Estimates, from a fitted model

Columns: ML-estimated Debye temperature [kelvin]; ML-estimated enthalpy of formation [eV per atom]
Ga2AlP3 | 457 -0.61
AuAl2Li | 331 -0.47
HfGePt2 | 218 -0.92
ZrSi0.158As1.422Se0.39 | 343 -1.07
Pr3Sn5 | 220 -0.79
NbGeCo | 468 -0.50
Ag7Cd4P | 182 -0.06
Au0.2Fe0.8 (space group Fm-3m, No. 225) | 306 0.08
YbSi3Os | 309 -0.57
CaFe2As1.46P0.54 | 283 -0.67
NbB1.7N0.3 | 761 -0.83
Mg3Yb (space group P63/mmc, No. 194) | 276 -0.09
Al3VGe2 | 440 -0.22
Cr1.8Fe0.2GeC | 507 -0.13
Ti0.25Zr0.25Hf0.25Sn0.25O1.07S0.93 | 343 -2.30
TiSiGe2 | 462 -0.35